Within ML-r2SCAN meta-GGA, Y3ZrAs4 (Cmmm) is found to have an interband ε2 (1.25 eV) of 4.59. Within ML-r2SCAN meta-GGA, Li4F3 (R-3m, no. 166) is found to have an interband ε2 (1.25 eV) of 0.376. Ni7Nb6 (R-3m, no. 166) was studied in ML-r2SCAN meta-GGA, where its interband ε2 (1.25 eV) equals 51.4. InAgLaSr (F-43m, no. 216) was studied in ML-r2SCAN meta-GGA, where its interband ε2 (1.25 eV) equals 17.6. Pd4Au3MgSc2 (P-4m2, no. 115) was studied in ML-r2SCAN meta-GGA, where its interband ε2 (1.25 eV) equals 19.4. Within ML-r2SCAN meta-GGA, Mn2ZnAl (Pmmm) is found to have an interband ε2 (1.25 eV) of 26.0. Rh3Ga6In2Mg18Ca4 (P4/mmm, no. 123) was studied in ML-r2SCAN meta-GGA, where its interband ε2 (1.25 eV) equals 31.9. GaPd3Sr2Si4 (P-4m2, no. 115) was studied in ML-r2SCAN meta-GGA, where its interband ε2 (1.25 eV) equals 20.6.